Please note that all values here are machine-learned estimates of the indicated method's results, not actual calculations or measurements. Some random noise has been added.

Estimated neutral complex binding energy for a pair of adjacent defects in GaN comprising Cu at an interstitial site and interstitial Ni (estimated HSE06): 1.6 eV.
The value we adopt for the estimated r2SCAN dopant segregation energy of interstitial Sc at the plane of contact between HfGe and Si(001) (remark: an idealized interface) is -3.2 eV.
The trap binding energy (last interstitial only, all species neutral, positive if trapped) that estimated HSE06 assigns to an extra Zn atom between lattice sites held at a monovacancy with one B substituted in its first shell in silicon is about 4.6 eV.
At the estimated r2SCAN level, the segregation energy (dopant energy at the best interface site minus that inside the semiconductor) for an extra Cr atom between lattice sites at the interface that Si(001) forms with Cr (remark: an idealized interface) is -2.1 eV.
Note on an extra S atom between lattice sites adjacent to a single S atom replacing Se in zinc-blende ZnSe: pair binding energy (neutral charge states, negative if unbound) with estimated HSE06 is 0.8 eV.
Density functional theory with estimated HSE06 puts the neutral binding energy (referenced to the two isolated neutral defects, positive if pairing is favoured) for one Ti atom in an interstitial position adjacent to a vacancy left by a missing B atom in bulk hexagonal BN at 9.4 eV.
